Surrogate-model predictions

## ZrTe(11-20) [P-6m2] deposited on NbP(101) [I41md]
estimated r²SCAN+rVV10 results
ideal work of separation: 2.22 J/m2

## ZnS(100) [F-43m] deposited on La3TaO7(100) [Cmcm]
estimated r²SCAN+rVV10 results
ideal work of separation: 1.66 J/m2

## TiW(111) [Fd-3m] [bcc (111)] deposited on Ti6O(0001) [P-31c]
estimated r²SCAN+rVV10 results
ideal work of separation: 4.7 J/m2

## Cu3Au(111) on ZrO2(001) (baddeleyite structure)
estimated r²SCAN+rVV10 results
remark: this method failed a lab check: a work of adhesion's change between two substrates
ideal work of separation: 0.9 J/m2